Estimates for ideal, clean interfaces

hexagonal WSe2 (0001) deposited on orthorhombic perovskite BaTiO3 (100)
functional: surrogate r2SCAN+rVV10
work of separation: 0.5 J/m²

cubic CaO (100) deposited on calcium ferrite-type SrIn2O4 (001)
functional: surrogate r2SCAN+rVV10
work of separation: 1.26 J/m²

orthorhombic Ru5Si3 (010) deposited on trigonal Ge2As2Te5 (0001)
functional: surrogate r2SCAN+rVV10
remark: this method failed a lab check: work of separation
work of separation: 1.46 J/m²

hexagonal LaZn5 (11-21) deposited on cubic V3Sb (110)
functional: surrogate r2SCAN+rVV10
work of separation: 3.65 J/m²